{"compound": "Ni (111) on a fluorite-structured SrF2 (110) substrate", "method": "ML-r²SCAN+rVV10 with HSE06 band edges", "electron barrier [eV]": 4.0}
{"compound": "Zr (0001) on a sinoite-structured Si2N2O (010) substrate", "method": "ML-r²SCAN+rVV10 with HSE06 band edges", "electron barrier [eV]": 3.4}
{"compound": "V (110) on a TiO2-terminated cubic perovskite-structured SrTiO3 (001) substrate", "method": "ML-r²SCAN+rVV10 with HSE06 band edges", "electron barrier [eV]": 0.0}
{"compound": "Cd (0001) on a rock salt-structured BaO (001) substrate", "method": "ML-r²SCAN+rVV10 with HSE06 band edges", "electron barrier [eV]": 1.4}